## Hf2CuGe [P2_1/m], (010) face
ML-r²SCAN results
work function: 4.05 eV

## Ca3Ti on amorphous Al2O3
ML-r²SCAN results
remark: a learned potential made the glass; this method failed a lab check
effective work function: 3.29 eV

## AgAlGe2O6 [C2/c], point defect Co_Ge
ML-HSE results
remark: further charges may be stable
transition level above valence band (0/-1): 0.81 eV

## film of SrAg5(0001) on Rh(111)
ML-r2SCAN+rVV10 results
remark: this method failed a lab check
work of separation: 3.00 J/m²

## CsRb3Sc4Se8 [R3m], temperature: 300
ML-r²SCAN results
mean lattice thermal conductivity with one isotope of each element at 300 K by the Boltzmann equation in r2SCAN: 1.57 W/(m K)

## amorphous Si0.72K0.14La0.14O1.72
ML-r²SCAN results
remark: a learned potential made the glass
static dielectric constant: 6.88

## amorphous Co76Hf12Fe12
ML-r²SCAN results
remark: a learned potential made the glass
formation energy: -0.01 eV/atom

## amorphous Nb9Si91
ML-r²SCAN results
remark: a learned potential made the glass
formation energy: 0.24 eV/atom

## HfTiO4 [P-1], interstitial O
ML-r2SCAN with HSE06 band edges results
remark: further charges may be stable
transition level above valence band (+1/0): 1.21 eV

## Ag(111)/Ba5Sb4(100) contact
ML-r2SCAN+rVV10 with HSE06 band edges results
remark: this method failed a lab check
electron barrier: 0.23 eV

## RuMnPt6 [P4/mmm]
ML-r²SCAN results
shear modulus: 95 GPa

## Ga4SbAsP2 [Amm2]
ML-r²SCAN results
hole mass: 0.300 m_e

## amorphous As20Ge31Se49
ML-r2SCAN+rVV10 results
remark: a learned potential made the glass
density: 4.52 g/cm³

## AuSb4 [P21/c]
ML-GGA-PBEsol results
phonon-limited resistivity at 300 K: 40.8 μΩ cm

## Ta3Y2 [P-3m1]
ML-r²SCAN results
formation energy: 0.13 eV/atom

## RuS2(100)/Ge4As2Te7(0001) interface
ML-r2SCAN+rVV10 with HSE06 band edges results
valence offset (film less substrate): -1.21 eV

## MnNi2 [Cmmm]
ML-r²SCAN results
plasma frequency: 5.23 eV

## La3AlTiSe7 [P63]
ML-r2SCAN+rVV10 results
hole mass: 1.95 m_e

## In2Te3 [Pnma], (100) face, from the bulk band edges
ML-HSE results
ionization energy: 5.55 eV

## Ti-doped Co at 550 K
ML-r²SCAN results
free energy of segregation to grain boundaries: -0.37 eV

## Mg3RaS4 [P-43m], (310) face, from the bulk band edges
ML-HSE results
ionization energy: 5.93 eV

## BaN2Ge3O10 [P-1], O vacancy
ML-DD-RSH-CAM results
remark: further charges may be stable
transition level above valence band (0/-1): 6.11 eV

## TaRuGa [Ima2], neutral point defect V_Ta, tantalum chemical potential at its upper limit
ML-r²SCAN results
formation energy: 2.38 eV

## film of BiI3(01-12) on TlI(010), lattice match 2
ML-r2SCAN+rVV10 results
remark: this method failed a lab check
work of separation: 0.25 J/m²

## Mg5PdZn2 [I4/mcm], Zn vacancy (V_Zn) diffusion, path: the easiest
ML-r2SCAN on a learned potential's paths results
migration barrier: 0.76 eV

## amorphous In0.63Ga0.25Zr0.12O1.56
ML-r2SCAN+rVV10 results
remark: a learned potential made the glass
formation energy: -2.08 eV/atom

## P63/mcm Ti5Si3(10-10) on P212121 As2O5(101)
ML-r2SCAN+rVV10 with HSE06 band edges results
remark: this method failed a lab check
electron barrier: 0.21 eV

## amorphous B8Bi36Ni12Ta44
ML-r²SCAN results
remark: a learned potential made the glass; the modulus is about 15% above a fully relaxed glass's
Young's modulus: 65 GPa

## YAg3S3 [R-3], (0001) face
ML-r2SCAN+rVV10 results
ionization energy: 5.50 eV

## Hf7ZrO16 [P-3]
ML-HSE results
remark: without LO-TO splitting
highest zone-center phonon frequency: 779 cm-1

## monolayer HfSe2 on ZrSiSe
ML-r2SCAN+rVV10 results
unrelaxed work of separation: 0.26 J/m²

## amorphous Si67Ti18Ta15 oxynitride with 15% N
ML-r²SCAN results
remark: a learned potential made the glass
formation energy: -2.61 eV/atom